Estimated by a model fitted to DFT

## Pmn21 Cu3PSe4(010) on R-3m KLaS2(0001)
surrogate r2SCAN+rVV10 results
interface separation energy: 0.3 J/m2

## cubic Y2O3(110)/orthorhombic LaYO3(100) interface
surrogate r2SCAN+rVV10 results
interface separation energy: 1.5 J/m2

## Fm-3m Xe(111) on P6322 BaAl2O4(0001)
surrogate r2SCAN+rVV10 results
interface separation energy: 0.2 J/m2

## face-centered cubic Th(111)/cubic RuAl(100) interface
surrogate r2SCAN+rVV10 results
interface separation energy: 5.4 J/m2

## full-Heusler Co2FeAl(100)/orthorhombic Cu2GeTe3(010) interface
surrogate r2SCAN+rVV10 results
interface separation energy: 2.2 J/m2

## CrSi2-type NbGe2(10-10)/MAX-phase Zr2InN(10-10) interface
surrogate r2SCAN+rVV10 results
interface separation energy: 2.5 J/m2

## cubic FeNi3(100)/rhombohedral Ni3Se2(11-20) interface
surrogate r2SCAN+rVV10 results
interface separation energy: 3.7 J/m2

## orthorhombic perovskite BaPbO3(001)/trigonal SiO2(10-10) interface
surrogate r2SCAN+rVV10 results
interface separation energy: 2.5 J/m2

## C-terminated WC(0001)/Bi(0001) interface
surrogate r2SCAN+rVV10 results
remark: this method has passed no lab check, and failed one on pairs that react
work of interfacial separation per unit area: 1.5 J/m2

## cubic ZrRh3(110)/orthorhombic BaMgF4(010) interface
surrogate r2SCAN+rVV10 results
remark: this method failed a lab check: work of separation
interface separation energy: 1.1 J/m2

## orthorhombic Pd2B(110)/orthorhombic V3B4(001) interface
surrogate r2SCAN+rVV10 results
interface separation energy: 3.6 J/m2

## cubic YZn(100)/kesterite-type Cu2ZnSnS4(001) interface
surrogate r2SCAN+rVV10 results
remark: this method failed a lab check: work of separation
interface separation energy: 3.5 J/m2